Surrogate-model predictions

formula, space group, system, theory, result
cubic Sc2O3, Ia-3, complex of substitutional In on the Sc sublattice and P in place of one Sc atom, ML-estimated HSE06, complex binding energy for total charge -2 0.23 eV
α-Al2O3, -, Mn on Al's site next to a vacancy of O, ML-estimated HSE06, defect-pair binding energy for Mn_Al(0) + v_O(+2) → Mn_Al–v_O(+2) 0.63 eV
beta-Si3N4, -, Ge-on-Si substitution adjacent to vanadium at an interstitial site, ML-DFT-HSE06, binding energy (positive if they attract) (Ge_Si(-2) + vanadium_i(-1) → Ge_Si–vanadium_i(-3)) 0.29 eV
molybdenite (MoS2), P63/mmc, complex of a F_S substitution and Ge substituting for Mo, ML-estimated HSE06, binding energy (Fermi level at the conduction band's bottom) 0.59 eV
ZrSiO4, I41/amd, nearest-neighbour configuration of the N_O substitutional defect and the O-on-Zr substitution, ML-HSE06, pair binding energy at total charge -5 -0.82 eV
tetragonal SrTiO3, -, Sn substituting for Sr with Al occupying one Sr site as its nearest neighbour, estimated HSE06, "binding energy, neutral complex from neutral partners 0.11 eV"
wurtzite AlN, -, K_i interstitial beside interstitial cobalt, ML-predicted HSE06, "binding energy, neutral complex from neutral partners 1.42 eV"
diamond cubic Si, Fd-3m, nearest-neighbour pair of an extra O atom between lattice sites and Cr at an interstitial site, ML-estimated HSE06, "complex binding energy, Cr_i(0) + O_i(0) → Cr_i–O_i(0) 0.55 eV"
α-quartz SiO2, -, nearest-neighbour configuration of an empty O lattice site and K at an interstitial site, ML-predicted HSE06, fixed-charge binding energy for v_O(0) + K_i(+1) → v_O–K_i(+1) 0.15 eV
germanium, -, 1NN complex of the H_i defect with an extra Cu atom between lattice sites, estimated HSE06, binding energy (attraction positive) for Cu_i(+1) + H_i(-1) → Cu_i–H_i(0) 1 eV
tetragonal GeO2, -, 1NN complex of Ag on the Ge sublattice with substitutional Cl on the O site, surrogate HSE06, binding energy with pair and constituents neutral 4.04 eV
sinoite (Si2N2O), -, first-neighbour pair formed by substitutional Na on the Si site and an interstitial Ni atom, surrogate HSE06, binding energy of the pair in charge state 0 2.58 eV
monoclinic HfO2, -, interstitial N atom immediately neighbouring substitutional N on the O site, ML-predicted HSE06, reaction energy gain for N_O(0) + N_i(+2) → N_O–N_i(+2) 2.49 eV
wurtzite GaN, -, complex of Mg substituting for Ga and interstitial Cu, ML-HSE06, energy released by the reaction Mg_Ga(-1) + Cu_i(+1) → Mg_Ga–Cu_i(0) 0.88 eV
β-Ga2O3, -, Mo on Ga's site next to interstitial Ni, estimated HSE06, binding energy (positive if they attract) (Mo_Ga(+1) + Ni_i(+2) → Mo_Ga–Ni_i(+3)) -0.8 eV
zincblende gallium antimonide, "F-43m, No. 216", Be at an interstitial site adjacent to vanadium at an interstitial site, estimated HSE06 hybrid DFT, binding energy Eb (positive means attraction) for (Be_i–vanadium_i)⁺ formed from Be_i⁰ + vanadium_i⁺ 0.66 eV
cubic CaF2, -, Ge on Ca's site next to interstitial F, estimated HSE06, binding energy (attraction positive) for Ge_Ca(+2) + F_i(0) → Ge_Ca–F_i(+2) 0.31 eV
cubic InP, F-43m, "Nb at an In site paired with an extra, interstitial Be atom", ML-predicted HSE06, binding energy (positive if they attract) (Fermi level at the conduction band's bottom) 0.61 eV
monoclinic ZrO2, P21/c, Al_Zr substitution paired with a W atom occupying a Zr site, estimated HSE06, neutral binding energy 3 eV
wurtzite ZnO, -, tin atom occupying a zinc site next to zirconium in place of one zinc atom, ML-predicted HSE06, reaction energy gain for Sn_Zn(+1) + Zr_Zn(+2) → Sn_Zn–Zr_Zn(+3) -0.9 eV
rhombohedral LaAlO3, -, As substituting for La paired with Al substituting for O at nearest-neighbour distance, ML-HSE06, binding energy (positive if they attract) (Al_O(+5) + As_La(0) → Al_O–As_La(+5)) 2.28 eV
cassiterite (SnO2), -, calcium in place of one tin atom paired with a beryllium atom at an interstitial site, ML-predicted HSE06, complex binding energy with E_F at the valence band's top 0.54 eV
c-In2O3, -, B on In's site next to Y on In's site, ML-predicted HSE06, pair binding energy (B_In(0) + Y_In(0) → B_In–Y_In(0)) 0.25 eV
C, Fd-3m, Be at a site normally held by C in the first coordination shell of interstitial Li, surrogate HSE06, binding energy of the 0 complex 2.87 eV
α-SnO, -, nearest-neighbour configuration of the Li_i defect and Mn substituting for Sn, ML-estimated HSE06, binding energy (attraction positive) for Mn_Sn(0) + Li_i(+1) → Mn_Sn–Li_i(+1) 0.19 eV
4H-SiC, -, Be_C-Cl_C pair, ML-estimated HSE06, binding energy (positive if they attract) (between neutral defects) 4.62 eV
CuAu-I ordered InGaAs2, P-4m2, "nearest-neighbour pair of the F_i defect and a single La atom replacing In, an ordered alloy", ML-estimated HSE06, charge-conserving binding energy for La_In(0) + F_i(+1) → La_In–F_i(+1) 0.35 eV
zinc-blende SiGe, -, "single Ag atom replacing Si adjacent to the Sn-on-Ge substitution, an ordered alloy", surrogate HSE06, binding energy (positive if they attract) (Ag_Si(+1) + Sn_Ge(0) → Ag_Si–Sn_Ge(+1)) 0.2 eV
HfSiO4, I41/amd, La on Hf's site next to Re on Hf's site, ML-predicted HSE06, binding energy (positive if they attract) (between neutral defects) 3.89 eV
zinc-blende GaAs, -, Ca on Ga's site next to interstitial Fe, estimated HSE06, binding energy for Ca_Ga(-1) + Fe_i(+1) → Ca_Ga–Fe_i(0) 0.5 eV
anatase TiO2, -, Cl atom occupying an O site paired with a F_O substitution, surrogate HSE06, binding energy (positive if they attract) (Cl_O(+3) + F_O(+1) → Cl_O–F_O(+4)) -0.15 eV
A-type La2O3, -, substitutional In on the La site directly beside Na substituting for La, ML-predicted HSE06, association energy for In_La(0) + Na_La(0) → In_La–Na_La(0) 0.49 eV